## Ba7Th(BO3)6 [R-3]
ML-r²SCAN results
average phonon wavenumber: 432 cm^-1

## Ga$_{2}$MgSiN$_{4}$ [No. 121]
ML-r²SCAN results
average phonon wavenumber: 477 cm^-1

## WCoSmNaO$_{6}$ [No. 4]
ML-r²SCAN+U results
average phonon wavenumber: 335 cm^-1

## CdTa$_{2}$O$_{6}$ (cadmium metatantalate) [No. 162]
ML-r²SCAN results
average phonon wavenumber: 356 cm^-1

## Ca2CuTaO6 [Fm-3m]
ML-r²SCAN results
average phonon wavenumber: 329 cm^-1

## ZnBa$_{4}$O$_{5}$ [No. 79]
ML-r²SCAN results
average phonon wavenumber: 191 cm^-1

## Ni$_{2}$MgCa$_{2}$ [No. 127]
ML-r²SCAN results
average phonon wavenumber: 152 cm^-1

## Bi$_{2}$Fe$_{2}$Cs [No. 139]
ML-r²SCAN results
average phonon wavenumber: 104 cm^-1